Estimates for ideal, clean interfaces

## NaNO3 (10-11) (R-3c) grown on AlN (11-20) (P63mc)
ML-r2SCAN+rVV10 results
interfacial work of separation: 0.75 J m-2

## P213 OsSi(100) on Fm-3m GeTe(100)
ML-r2SCAN+rVV10 results
interfacial work of separation: 2.23 J m-2

## La2Zr2O7 (110) (Fd-3m) grown on InNbO4 (110) (P2/c)
ML-r2SCAN+rVV10 results
interfacial work of separation: 1.6 J m-2

## Ti2AlN (0001) (P63/mmc) grown on MoSe2 (0001) (P63/mmc)
ML-r2SCAN+rVV10 results
remark: this method failed a lab check: work of separation
interfacial work of separation: 2.05 J m-2

## Ni3Sn4 (001) (C2/m) grown on Gd3BiO3 (100) (C2/m)
ML-r2SCAN+rVV10 results
remark: this method failed a lab check: work of separation
interfacial work of separation: 1.34 J m-2

## TaAs2 (20-1) (C2/m) grown on TaNi2 (001) (I4/mmm)
ML-r2SCAN+rVV10 results
interfacial work of separation: 3.17 J m-2

## V (100) (Im-3m) grown on ZnCr2O4 (100) (Fd-3m)
ML-r2SCAN+rVV10 results
remark: this method failed a lab check: work of separation
interfacial work of separation: 3.71 J m-2

## Ho (10-11) (P63/mmc) grown on Cr3C2 (001) (Pnma)
ML-r2SCAN+rVV10 results
interfacial work of separation: 3.75 J m-2

## Ir (111) deposited on TiAl-terminated Ti3AlC (001)
ML-r2SCAN+rVV10 results
remark: this method has passed no lab check, and failed one on pairs that react
interfacial work of separation: 4.76 J m-2

## PdGa (100) (P213) grown on LaSe (100) (Fm-3m)
ML-r2SCAN+rVV10 results
interfacial work of separation: 1.61 J m-2

## Cr3Si (100) (Pm-3n) grown on LaSF (001) (P4/nmm)
ML-r2SCAN+rVV10 results
remark: this method failed a lab check: work of separation
interfacial work of separation: 1.49 J m-2

## Ti3AlC (110) (Pm-3m) grown on GeO2 (10-11) (P3121)
ML-r2SCAN+rVV10 results
remark: this method failed a lab check: work of separation
interfacial work of separation: 3.93 J m-2

## Pm (0001) (P63/mmc) grown on Ti3Al (0001) (P63/mmc)
ML-r2SCAN+rVV10 results
interfacial work of separation: 2.81 J m-2

## AuZn (110) (Pm-3m) grown on As (0001) (R-3m)
ML-r2SCAN+rVV10 results
interfacial work of separation: 0.82 J m-2

## Fm-3m RbBr(100) on I4/mmm Ba2ZrS4(001)
ML-r2SCAN+rVV10 results
interfacial work of separation: 0.56 J m-2

## Zr (0001) deposited on PtCoO2 (11−20)
ML-r2SCAN+rVV10 results
remark: this method has passed no lab check, and failed one on pairs that react
interfacial work of separation: 5.01 J m-2

## TaSe3 (10-1) (P21/m) grown on Ti2GaC (0001) (P63/mmc)
ML-r2SCAN+rVV10 results
interfacial work of separation: 2.75 J m-2

## Co2Si (100) (Pnma) grown on KNdS2 (0001) (R-3m)
ML-r2SCAN+rVV10 results
remark: this method failed a lab check: work of separation
interfacial work of separation: 0.61 J m-2

## TmAu (111) (Pm-3m) grown on ScS (100) (Fm-3m)
ML-r2SCAN+rVV10 results
interfacial work of separation: 1.33 J m-2

## I4/mmm Pa(110) on Pnma PdSi(111)
ML-r2SCAN+rVV10 results
interfacial work of separation: 3.46 J m-2

## ZrMo2 (110) (Fd-3m) grown on CdTe (110) (F-43m)
ML-r2SCAN+rVV10 results
remark: this method failed a lab check: work of separation
interfacial work of separation: 2.1 J m-2

## YGe (001) (Cmcm) grown on Al (111) (Fm-3m)
ML-r2SCAN+rVV10 results
interfacial work of separation: 1.66 J m-2

## MgPd (110) (Pm-3m) grown on Cu2SnTe3 (121) (Imm2)
ML-r2SCAN+rVV10 results
interfacial work of separation: 1.4 J m-2

## TaP (001) (I41md) grown on PaAs (100) (Fm-3m)
ML-r2SCAN+rVV10 results
interfacial work of separation: 3.72 J m-2

## TiSi (001) (Pnma) grown on CuAlS2 (101) (I-42d)
ML-r2SCAN+rVV10 results
remark: this method failed a lab check: work of separation
interfacial work of separation: 1.45 J m-2

## VIr3 (111) (Pm-3m) grown on TaTe2 (20-1) (C2/m)
ML-r2SCAN+rVV10 results
interfacial work of separation: 1.62 J m-2

## HfIr3 (100) (Pm-3m) grown on LiF (100) (Fm-3m)
ML-r2SCAN+rVV10 results
remark: this method failed a lab check: work of separation
interfacial work of separation: 1.03 J m-2

## MoP (10-11) (P-6m2) grown on V2GaC (10-10) (P63/mmc)
ML-r2SCAN+rVV10 results
interfacial work of separation: 2.22 J m-2

## Mo (100) (Im-3m) grown on Cu2GeTe3 (010) (Imm2)
ML-r2SCAN+rVV10 results
interfacial work of separation: 2.75 J m-2

## Cu15Si4 (100) (I-43d) grown on Ti5Si4 (001) (P41212)
ML-r2SCAN+rVV10 results
interfacial work of separation: 3.57 J m-2

## Ga (010) deposited on HfGeO4 (001)
ML-r2SCAN+rVV10 results
remark: this method failed a lab check: a work of adhesion's change between two substrates
interfacial work of separation: 0.71 J m-2

## SrSn2As2 (0001) (R-3m) grown on CuAu (001) (P4/mmm)
ML-r2SCAN+rVV10 results
interfacial work of separation: 1.5 J m-2